KHfF5 [C2/c]; ML-r2SCAN; estimated electronic band gap: 7.52 eV